Output of a DFT surrogate for real and hypothetical materials.

ML-DFT-r2SCAN predicts that Co<sub>0.6</sub>Fe<sub>0.15</sub>Mo<sub>0.14</sub>B<sub>0.11</sub> amorphous alloy (remark: a learned potential made the glass) has a formation energy of 0.12 eV/atom. ML-r²SCAN+rVV10 predicts that a-Al<sub>0.42</sub>Zn<sub>0.3</sub>Sn<sub>0.28</sub>O<sub>1.49</sub> (remark: a learned potential made the glass) has a formation energy of -2.31 eV/atom. ML-r²SCAN+rVV10 gives amorphous La70C25H5 at 2.496 g/cm³ (remark: a learned potential made the glass) a formation energy of -0.01 eV/atom. ML-r²SCAN+rVV10 gives a-As<sub>0.24</sub>P<sub>0.32</sub>Te<sub>0.11</sub>Se<sub>0.33</sub> (remark: a learned potential made the glass) a formation energy of 0.07 eV/atom. ML-r²SCAN+rVV10 gives amorphous Ta$_{2}$O$_{5}$–SiO$_{2}$–Al$_{2}$O$_{3}$ (58 mol% Ta$_{2}$O$_{5}$, 31.9 mol% SiO$_{2}$, 10.1 mol% Al$_{2}$O$_{3}$) (remark: a learned potential made the glass) a formation energy of -3.02 eV/atom. ML-r²SCAN+rVV10 gives a-Co<sub>0.19</sub>Ge<sub>0.14</sub>S<sub>0.67</sub> (remark: a learned potential made the glass) a formation energy of -0.30 eV/atom. ML-r²SCAN+rVV10 gives amorphous Si57Zr43 oxide (remark: a learned potential made the glass) a formation energy of -3.22 eV/atom. ML-r²SCAN+rVV10 gives a-Ta<sub>0.51</sub>Al<sub>0.24</sub>Zr<sub>0.16</sub>Ti<sub>0.09</sub>O<sub>2.135</sub> (remark: a learned potential made the glass) a formation energy of -3.18 eV/atom.